Compound & Space group & Case & Functional & Ionization potential [eV] \\
\hline
Bi3CoO6 (bismuth cobalt oxide) & R-3, #148 & (11-20) face, from the bulk band edges & ML-DFT-r2SCAN & 4.57 \\
strontium ferrate(VI) & I4_1/a, #88 & (123) face, from the bulk band edges & ML-DFT-HSE06 & 7.26 \\
AgPuH2Br8 & P4mm, #99 & (100) face, from the bulk band edges & ML-r²SCAN+rVV10 & 6.78 \\
PtHfO4 (platinum hafnium oxide) & Imma, #74 & (101) face, from the bulk band edges & ML-DFT-r2SCAN & 6.33 \\
barium hydroxide & Pnma, #62 & (001) face, from the bulk band edges & ML-DFT-HSE06 & 5.96 \\
Ba4CoFeN4 (barium cobalt iron nitride) & Pnma, #62 & (100) face, from the bulk band edges & ML-DFT-r2SCAN & 2.07 \\
PbSn3S4 (lead tin sulfide) & Pm, #6 & (101) face, from the bulk band edges & ML-r²SCAN+rVV10 & 4.80 \\
Sr4Sb2O & I4/mmm, #139 & (103) face, from the bulk band edges & ML-r²SCAN+rVV10 & 2.11 \\
Ba8HgTe7S & P4/nmm, #129 & (110) face, from the bulk band edges & ML-DFT-HSE06 & 4.45 \\
Fe2SiSe4 & C2/m, #12 & (201) face, from the bulk band edges & ML-DFT-HSE06 & 5.56 \\
Ca3C3Cl2 & Cmcm, #63 & (130) face, from the bulk band edges & ML-DFT-r2SCAN & 3.46 \\
KHg2RhCl8 (potassium mercury rhodium chloride) & P-1, #2 & (100) face, from the bulk band edges & ML-r²SCAN+rVV10 & 6.83 \\